| compound | symmetry | system | theory | remark | result |
|---|---|---|---|---|---|
| interface of In₀.₅Al₀.₂₅Ga₀.₂₅Sb with AlSb, strained to GaSb (001) | - | - | ML-HSE06 + spin-orbit coupling | this method failed a lab check | barrier height for holes going from In₀.₅Al₀.₂₅Ga₀.₂₅Sb to AlSb 0.5 eV |
| Pt(001)/N-ended Ta₂N(0001) | - | - | ML-r2SCAN+rVV10 | this method failed a lab check | W_sep 2.6 J m-2 |
| ZrIr₂ in contact with CdZnTe₂(001) | - | - | ML-r2SCAN | - | energy per unit interface area 0.9 J m-2 |
| cubic InRuZn₄ | F4̄3m | (211) facet | ML-RPBE | - | DFT-RPBE adsorption energy E_ads of N 0.5 eV |
| tetragonal CaAu₂O₄ | I4₁/a | interstitial H (Hᵢ) | ML-DD-RSH-CAM | further charges may be stable | transition level ε(0/1+) measured from the VBM 2.9 eV |
| orthorhombic SiAsSe | Cmce | - | ML-r2SCAN | - | bulk modulus B0 20 GPa |
| tetragonal Be₂Fe₃WO₈ | I4̄ | - | ML-r2SCAN+U and HSE06 | - | static dielectric constant 16 |
| Cd(0001)/1L-InSe | - | - | ML-r2SCAN+rVV10 with HSE06 band edges | this method failed a lab check | Schottky barrier to the conduction band 0.1 eV |
| AuBiF6 | R-3 | - | ML-r2SCAN | without LO-TO splitting | highest Γ-point phonon frequency 518 cm-1 |
| La2O3 | C2/m | (010) surface | an ML model of the study of adsorption in HSE06+D4 (starting from r2SCAN's structures) | - | CO adsorption energy (HSE06+D4) -0.7 eV |
| PrPaC2 | R-3m | (10-14) surface | ML-r2SCAN | - | workfunction 2.7 eV |
| GaAs/Si0.1875Ge0.8125 on Si0.25Ge0.75(001) | - | - | ML-HSE06 + spin-orbit coupling | this method failed a lab check | barrier height for electrons going from GaAs to Si₀.₁₈₇₅Ge₀.₈₁₂₅ 0.1 eV |